A fitted model's guesses for possibly hypothetical materials:

[ML-r²SCAN+U] Ni3(PO4)2 (P21/c), at 300 K: isotopically pure κph = 8.7 W/(m·K)